Estimated by a model fitted to DFT

## V5Si3(101) on a Cu3Al(100) substrate
estimated r²SCAN+rVV10 results
ideal work of separation (W_sep): 3.38 J/m²